Values estimated by a neural network.

Calculations on orthorhombic ZnSnRuO5 in Pbcm, No. 57 with ML-r2SCAN+rVV10 yield a shear modulus of 69 GPa.

Calculations on orthorhombic HgMgSbCl in Pmma, No. 51 with ML-r2SCAN+rVV10 yield a shear modulus of 9 GPa.

With ML-r2SCAN+rVV10, we obtain for EuInO3 in R3c a shear modulus of 59 GPa.

With ML-DFT (r2SCAN), we obtain for trigonal Y7Sc3Si3C2O2 in P3m1, No. 156 a shear modulus of 66 GPa.

Calculations on monoclinic Al3Cu2Ge3PdPt in C2/c, No. 15 with ML-DFT (r2SCAN) yield a shear modulus of 43 GPa.

Calculations on tetragonal Ni6RhZn in P4/mmm, No. 123 with ML-DFT (r2SCAN) yield a shear modulus of 92 GPa.

With ML-DFT (r2SCAN), we obtain for orthorhombic NaSrZn2GaSi in Fmmm, No. 69 a shear modulus of 31 GPa.

Calculations on triclinic Ag3ZnCr8F48 in P-1, No. 2 with ML-r2SCAN+U+rVV10 yield a shear modulus of 12 GPa.

Calculations on monoclinic La2VCuPtO8 in P21/c, No. 14 with ML-DFT (r2SCAN) yield a shear modulus of 40 GPa.

With ML-DFT (r2SCAN), we obtain for monoclinic Zn2Sn3O8 in C2/c, No. 15 a shear modulus of 52 GPa.

Calculations on hexagonal AcAlAu8 in P63/mmc, No. 194 with ML-DFT (r2SCAN) yield a shear modulus of 24 GPa.

With ML-DFT (r2SCAN), we obtain for tetragonal BaIrGe3 in I4mm, No. 107 a shear modulus of 47 GPa.

Calculations on Ag2BiSbTe4 in Fmm2 with ML-r2SCAN+rVV10 yield a shear modulus of 18 GPa.

Calculations on Mn3Sn in I4/mmm with ML-DFT (r2SCAN) yield a shear modulus of 55 GPa.

Calculations on monoclinic K3Sr2AmO6 in C2/m, No. 12 with ML-DFT (r2SCAN) yield a shear modulus of 38 GPa.

With ML-r2SCAN+rVV10, we obtain for orthorhombic Ce2Te5 in Cmcm, No. 63 a shear modulus of 26 GPa.

Calculations on cubic Ti3V3C in Fd-3m, No. 227 with ML-DFT (r2SCAN) yield a shear modulus of 45 GPa.

With ML-r2SCAN+D3, we obtain for rhombohedral GaSiSe3 in R-3, No. 148 a shear modulus of 16 GPa.

With ML-r2SCAN+rVV10, we obtain for monoclinic Cs7TlGa7Se22 in P21, No. 4 a shear modulus of 8 GPa.

Calculations on Zr18V2O41 in P-1 with ML-r2SCAN+U yield a shear modulus of 73 GPa.

With ML-r2SCAN+rVV10, we obtain for BiZn3O3F5 in P21/m a shear modulus of 45 GPa.

With ML-DFT (r2SCAN), we obtain for AcPt2Al in P63/mmc a shear modulus of 36 GPa.

With ML-DFT (r2SCAN), we obtain for Zn23Cr7ZrGeN32 in Cm a shear modulus of 67 GPa.

Calculations on cubic V6MoGe in Pm-3, No. 200 with ML-DFT (r2SCAN) yield a shear modulus of 88 GPa.